Surrogate-model predictions

Hf2Si (001) [I4/mcm] with a TaRu (101) [P4/mmm] overlayer by ML-r2SCAN+rVV10 => work of separation 4.24 J/m²
Pm-3m SrTl(110) on P4/nmm SrTiN2(001) by ML-r2SCAN+rVV10 (remark: this method failed a lab check: work of separation) => work of separation 0.7 J/m²